Predictions of a model fitted to DFT for possibly hypothetical materials

We ran ML-r²SCAN on CuBe4AlO6 (P63/mmc) and found that its effective mass of electrons is 0.82 m₀.